Surrogate-model predictions for possibly hypothetical materials (not simulated directly).

ML antimonene contacted by Ru(0001) by ML-r2SCAN+rVV10 -> unrelaxed W_sep 1.94 J/m^2
BL Nb2PdSe6 by ML-r2SCAN+rVV10 (remark: this method failed a lab check) -> work of separation W_sep 0.355 J/m^2
RbNbAl6Mo4O21 in No. 99 by ML-PBEsol+U (remark: without LO-TO splitting) -> highest Γ-point phonon frequency 895 1/cm
PrAuIn in No. 189 by ML-r²SCAN -> modulus of elasticity in shear 36.0 GPa